Machine-learning estimates, not calculations

TmAu(110) on Ti9Se2(100)
functional: ML-estimated r2SCAN+rVV10
work of separation: 2.8 J/m2

TiAl3(101) on Cu2SnTe3(121)
functional: ML-estimated r2SCAN+rVV10
work of separation: 2.2 J/m2